# Properties predicted by machine learning for known or invented materials (not first-principles results)

Task: estimate the ML-r2SCAN result for Mg₈Co in I4/mmm, tetragonal.
Answer: color coordinate L* 90.9

Task: estimate the ML-r2SCAN result for Ba₆Ag₅Ge in Cmmm, orthorhombic.
Answer: reflectivity (633 nm) 37.3 %